Surrogate-model predictions

Task: estimate the ML-predicted r²SCAN+rVV10 result for a film of titanium trialuminide (101) on strontium carbonate (101) (remark: this method failed a lab check: work of separation).
Answer: W$_{sep}$ 0.8 J m⁻²

Task: estimate the ML-predicted r²SCAN+rVV10 result for R-3m SrCN2(01-12) on Cmcm Ta3N5(110).
Answer: W$_{sep}$ 1.3 J m⁻²

Task: estimate the ML-predicted r²SCAN+rVV10 result for a film of lanthanum monosulfide (100) on tin dioxide (110) (remark: this method failed a lab check: work of separation).
Answer: W$_{sep}$ 2.4 J m⁻²

Q: What does ML-predicted r²SCAN+rVV10 give for a film of Gd$_2$BiO$_2$(101) on Y$_2$BiO$_2$(103)?
A: The W$_{sep}$ is 1.1 J m⁻².

Q: What does ML-predicted r²SCAN+rVV10 give for a film of sodium sulfide (110) on antimony selenide (100)?
A: The W$_{sep}$ is 0.3 J m⁻².

Q: What does ML-predicted r²SCAN+rVV10 give for a film of bismuth(01$\bar{1}$2) on pentavanadium trisilicide (100)?
A: The W$_{sep}$ is 2.9 J m⁻².

Q: What does ML-predicted r²SCAN+rVV10 give for a film of Mo$_3$B$_2$(201) on FeNi$_3$(110)?
A: The W$_{sep}$ is 4.8 J m⁻².

Task: estimate the ML-predicted r²SCAN+rVV10 result for a film of TaIr$_3$(100) on titanium(0001).
Answer: W$_{sep}$ 6.6 J m⁻²